# Properties predicted by machine learning

formula  symmetry  system  method  remark  result
C14H18N4O2S2Si  C2, No. 5  -  ML-r²SCAN+rVV10  -  conduction-band effective mass 6.0 m_e
Li4Cr3Ti3V2O16  Cm  interstitial H  ML-r²SCAN with HSE06 band edges  further charges may be stable  (+/0) level relative to the valence band maximum 1.85 eV
amorphous Hf65Lu24Si11 oxynitride with 16% N  -  -  ML-r2SCAN  a learned potential made the glass  static relative permittivity 17.8
aluminum silicon yttrium oxynitride glass (Al0.52Si0.44Y0.04O0.86N0.573)  -  -  an ML model of a learned potential  -  mass density 2.98 g/cm^3